Task: estimate the ML-r²SCAN result for a HfRh gate on SiO2 (remark: a learned potential made the glass; this method failed a lab check).
Answer: effective work function 3.93 eV

Q: What does ML-r²SCAN give for an AlBa gate on Al2O3 (remark: a learned potential made the glass; this method failed a lab check)?
A: The effective work function is 3.26 eV.

Task: estimate the ML-r²SCAN result for Tl3Ni on amorphous HfSiO4 (remark: a learned potential made the glass; this method failed a lab check).
Answer: effective work function 4.04 eV

Q: What does ML-r²SCAN give for a Tc3Si gate on ZrO2 (remark: a learned potential made the glass; this method failed a lab check)?
A: The effective work function is 4.25 eV.

Task: estimate the ML-r²SCAN result for FeGa on amorphous SiO2 (remark: a learned potential made the glass; this method failed a lab check).
Answer: effective work function 4.26 eV

Q: What does ML-r²SCAN give for a LuTi gate on HfO2 (remark: a learned potential made the glass; this method failed a lab check)?
A: The effective work function is 3.33 eV.

Q: What does ML-r²SCAN give for a CaPt gate on HfSiO4 (remark: a learned potential made the glass; this method failed a lab check)?
A: The effective work function is 3.72 eV.

Q: What does ML-r²SCAN give for TcSi on amorphous ZrO2 (remark: a learned potential made the glass; this method failed a lab check)?
A: The effective work function is 4.13 eV.